- Cu5(O2)(VO4)3 (P63/m, no. 176): ML-HSE06 predicted band gap E_g 1.0 eV
- VOBrCl(0 0 1) surface (C2, no. 5), from the bulk band edges: ML-r²SCAN+U IP 7.1 eV
- Cmcm ZrGe2(010) on Fm-3m NdSe(100): ML-r²SCAN+rVV10 (remark: this method failed a lab check) W_sep 1.8 J/m2
- Tl3NbS4 (Pnma, no. 62), migration of the Nb interstitial, ion charge: 2, path: the easiest: ML-r²SCAN+rVV10 on a learned potential's paths migration energy 0.8 eV
- CuPd(110) on La-ended La2SiO5(010) (X1 oxyorthosilicate structure): ML-r²SCAN+rVV10 (remark: this method failed a lab check) W_sep 1.0 J/m2
- MoO2 (100) [P42/mnm]/MoP2 (111) [Cmc21], coincidence cell 2: ML-r²SCAN+rVV10 (remark: this method failed a lab check) W_sep 1.4 J/m2
- Al4ZnAs4Pd (P-43m, no. 215): ML-r2SCAN ε(0) 16
- SnBiSbS (Pmn21, no. 31): ML-r²SCAN+rVV10 bulk modulus B_0 31 GPa
- Y2Ir2In3 (C2/m, no. 12): ML-r2SCAN heat of formation -0.7 eV atom⁻¹
- Pd dissolved in Ru at 550 K: ML-r2SCAN segregation free energy at grain boundaries (ΔF_seg) -0.4 eV
- NdAlO3 (I4/mcm, no. 140), K interstitial: an ML model of the study of a defect (r²SCAN, against HSE06's band edges, with one trapped carrier's self-interaction removed) (remark: further charges may be stable) mid-gap defect formation energy in the most favourable chemical-potential limit 8.7 eV
- Fm-3m Cu(100) on Pm-3m Ti3AlN(100): ML-r²SCAN+rVV10 (remark: this method failed a lab check) W_sep 3.1 J/m2